Surrogate-model predictions

P6/mmm LaZn5(0001) on Imm2 Cu2GeTe3(121) was studied in ML-predicted r2SCAN+rVV10, where its work of separation equals 1.6 J/m².